orthorhombic Ag3PO4 (silver(I) phosphate) (space group Pmn2_1, no. 31), Pr atom occupying an Ag lattice site by ML-HSE06 (remark: further charges may be stable; 4f levels left out) => (+/0) defect level above the top of the valence band 1.75 eV